Co4SnSe8 (F-43m, cubic) by ML-DFT-r2SCAN (remark: without LO-TO splitting) -> top optical phonon 288 cm-1
GaSb0.5As0.5–In0.4375Al0.1875Ga0.375As0.6875Sb0.3125 heterointerface on GaAs0.6875Sb0.3125(001) by ML-HSE06 + SOC (remark: this method failed a lab check) -> hole barrier from the first layer into the second 0.1 eV
a-TaSiOxNy (Ta:Si = 52:48, O:N = 74:26) by an ML model of a learned potential -> density 5.2 g/cm³
a-Y0.66Zn0.21Ta0.11Si0.02O1.515 by ML-r²SCAN with HSE06's shift (remark: a learned potential made the glass; this method failed a lab check) -> predicted Tauc gap 4.9 eV
crystalline HfMoC2 on amorphous HfO2 by ML-DFT-r2SCAN (remark: a learned potential made the glass; this method failed a lab check) -> effective work function 4.1 eV
VB(010) [Cmcm]/CaPtO3(110) [Cmcm] interface by ML-r²SCAN+rVV10 (remark: this method failed a lab check) -> work of separation 5.3 J/m²
a-SiZnOxNy (Si:Zn = 93:7, O:N = 86:14) by ML-r²SCAN+rVV10 (remark: a learned potential made the glass) -> density 2.5 g/cm³
Na2HfGa2SnO8 (P-1, triclinic) by ML-r²SCAN+U -> predicted band gap 3.6 eV